Compound & Space group & System & Method & Remark & Result \\
\hline
Ia$\bar{3}$ Dy$_{2}$O$_{3}$(110) on I$\bar{4}$2d AgAlTe$_{2}$(110) & - & - & ML-r2SCAN+rVV10 & this method failed a lab check & separation work 0.94 J/m2 \\
BaSc2TeSe2S & Cmcm & (111) surface & ML-r2SCAN+rVV10 & - & surface energy σ 0.62 J/m2 \\
CuLaGe$_{3}$ & I4mm & - & ML-PBEsol & - & G 32.1 GPa \\
amorphous Ni$_{0.84}$Fe$_{0.12}$Zr$_{0.04}$ & - & - & ML-r2SCAN & a learned potential made the glass & formation energy per atom (E$_{form}$) 0.02 eV atom⁻¹ \\
NbB on top of GaAs(110) & - & - & ML-r2SCAN & - & interface energy 1.52 J/m2 \\
zinc metatitanate & C2/m & (40$\bar{1}$) face & ML-r2SCAN & - & surface energy σ 0.87 J/m2 \\
SnB4O7 & Pmn21 & - & ML-GW (G₀W₀@r2SCAN) & - & predicted band gap E$_{g}$ 5.95 eV \\
Rb$_{3}$AsTeS$_{3}$ & Pnma & - & ML-HSE06 & - & ε$_{inf}$ 3.55 \\
caesium copper trichloride & P$\bar{1}$ & - & ML-r2SCAN+U+rVV10 & - & effective hole mass 6.6 m_e \\
KTa$_{0.5}$Sb$_{0.5}$O$_{3}$/PbSnO$_{3}$, strained to BaZr$_{0.5}$Sn$_{0.5}$O$_{3}$ (001) & - & - & an ML model of a dielectric-dependent hybrid with spin–orbit coupling & this method failed a lab check & conduction band discontinuity ΔE$_{c}$ (positive if higher in the second layer) -0.65 eV \\
Ta31In6Ge3Sb5Se16 & Pmma & - & ML-HSE06 & - & predicted band gap E$_{g}$ 0.00 eV \\
amorphous Ge$_{0.59}$Te$_{0.25}$Sb$_{0.16}$ & - & - & ML-r2SCAN+rVV10 & a learned potential made the glass & formation energy per atom (E$_{form}$) 0.13 eV atom⁻¹ \\